Machine-learning estimates, not calculations

formula, symmetry, system, theory, remark, result
bixbyite In2O3, Ia-3, Be on In's site next to Mo on In's site, estimated HSE06, shallow levels aren't counted, transition level above valence band (+2/+1) 2.06 eV
N2OSi2, Cmc21, Fe interstitial next to a Fe atom occupying a Si lattice site, ML-HSE06, shallow levels aren't counted, transition level above valence band (0/-1) 3.56 eV
MgO, -, Cr interstitial next to an As atom occupying a Mg lattice site, estimated HSE06, -, binding energy (positive if they attract) (As_Mg(+2) + Cr_i(+2) → As_Mg–Cr_i(+4)) -1.01 eV
cubic diamond (C), -, H interstitial next to substitutional Zn, surrogate HSE06, shallow levels aren't counted, transition level above valence band (+1/0) 0.71 eV
HfO4Zr, Pc, "W atom occupying a Hf lattice site next to an In atom occupying a Hf lattice site, ordered alloy structure", ML-estimated HSE06, -, binding energy (positive if they attract) (In_Hf(-1) + W_Hf(0) → In_Hf–W_Hf(-1)) 0.04 eV
α-quartz SiO2, P3221, interstitial C next to interstitial H, surrogate HSE06, shallow levels aren't counted, transition level above valence band (0/-1) 4.53 eV
zinc-blende GaAs, F-43m, C on As's site next to interstitial Na, ML-predicted HSE06, -, binding energy (positive if they attract) (Fermi level at the conduction band's bottom) 0.25 eV
Si, -, vanadium interstitial next to the Cu interstitial, estimated HSE06, -, binding energy (positive if they attract) (Cu_i(+1) + vanadium_i(0) → Cu_i–vanadium_i(+1)) 0.59 eV
GaInO4Zn, P2/m, "Sc atom occupying a Zn lattice site next to a Mn atom occupying a Ga lattice site, ordered alloy structure", ML-estimated HSE06, -, binding energy (positive if they attract) (between neutral defects) 0.13 eV
CdTe, F-43m, "Ar migration by the interstitial mechanism, zinc-blende, charge 0", estimated r2SCAN, -, migration barrier 0.75 eV
cubic O3Sc2, -, Re atom occupying a Sc lattice site next to a La atom occupying a Sc lattice site, surrogate HSE06, -, binding energy (positive if they attract) (La_Sc(0) + Re_Sc(0) → La_Sc–Re_Sc(0)) 0.32 eV
fluorite CaF2, -, S atom occupying a F lattice site next to an As atom occupying a F lattice site, estimated HSE06, -, binding energy (positive if they attract) (As_F(+4) + S_F(+3) → As_F–S_F(+7)) -0.84 eV
alpha-Al2O3, R-3c, N on O's site next to Sc on Al's site, ML-estimated HSE06, shallow levels aren't counted, transition level above valence band (+3/+1) 1.04 eV
rhombohedral AlLaO3, -, "Co_i migration, q = +2", ML-r2SCAN, -, migration barrier 2.37 eV
2H-MoS2, P63/mmc, Be interstitial next to a Ba atom occupying a Mo lattice site, estimated HSE06, shallow levels aren't counted, transition level above valence band (+1/0) 0.02 eV
cubic O3Y2, -, C interstitial next to a vacant Y site, ML-HSE06, -, binding energy (positive if they attract) (Fermi level at mid-gap) 4.4 eV
InP, -, Ti atom occupying an In lattice site next to a Ga atom occupying a P lattice site, ML-HSE06, -, binding energy (positive if they attract) (between neutral defects) 1.01 eV
tetragonal O3SrTi, I4/mcm, vacant Ti site next to a Cl atom occupying an O lattice site, ML-estimated HSE06, -, binding energy (positive if they attract) (between neutral defects) 3.28 eV
HfO2, Pca21, W atom occupying a Hf lattice site next to an I atom occupying an O lattice site, ML-predicted HSE06, -, binding energy (positive if they attract) (between neutral defects) 1.6 eV
hexagonal BN, -, Na atom occupying a B lattice site next to a Be atom occupying a B lattice site, ML-predicted HSE06, shallow levels aren't counted, transition level below conduction band (-2/-3) 1.38 eV
4H-CSi, P63mc, C-on-Si antisite defect next to an Au atom occupying a Si lattice site, ML-HSE06, shallow levels aren't counted, transition level above valence band (0/-1) 0.96 eV
monoclinic ZrO2, P21/c, Be on Zr's site next to Ti on Zr's site, surrogate HSE06, -, binding energy (positive if they attract) (between neutral defects) 0.42 eV
cubic BAs, F-43m, Fe on B's site next to interstitial Li, estimated HSE06, -, binding energy (positive if they attract) (between neutral defects) 2.76 eV
Ge, -, Li interstitial next to substitutional Mg, estimated HSE06, -, binding energy (positive if they attract) (Fermi level at the conduction band's bottom) 0.71 eV
argutite (GeO2), -, Si atom occupying an O lattice site next to a Be atom occupying a Ge lattice site, surrogate HSE06, -, binding energy (positive if they attract) (Fermi level at the conduction band's bottom) -0.53 eV
beta-N4Si3, -, Zr atom occupying a Si lattice site next to a Te atom occupying a N lattice site, estimated HSE06, -, binding energy (positive if they attract) (Te_N(+2) + Zr_Si(0) → Te_N–Zr_Si(+2)) 0.85 eV
β-Ga2O3, C2/m, Sn atom occupying a Ga lattice site next to a P atom occupying an O lattice site, ML-predicted HSE06, -, binding energy (positive if they attract) (Fermi level at the conduction band's bottom) 0.66 eV
tungstenite (S2W), P63/mmc, Ni interstitial next to the Cu interstitial, ML-estimated HSE06, -, binding energy (positive if they attract) (Cu_i(+1) + Ni_i(+1) → Cu_i–Ni_i(+2)) -0.37 eV
GaN, -, N self-interstitial next to a C atom occupying a N lattice site, ML-predicted HSE06, shallow levels aren't counted, transition level above valence band (+4/+3) 0.33 eV
wurtzite ZnO, P63mc, Be on Zn's site next to Na on Zn's site, ML-HSE06, -, binding energy (positive if they attract) (between neutral defects) 0.99 eV
AlN, -, Al self-interstitial next to a Hf atom occupying an Al lattice site, estimated HSE06, shallow levels aren't counted, transition level below conduction band (+3/+2) 2.82 eV
garnet Al5O12Y3, -, "vacancy-mediated S diffusion on the O sublattice, q = 0", surrogate HSE06, -, migration barrier 3.72 eV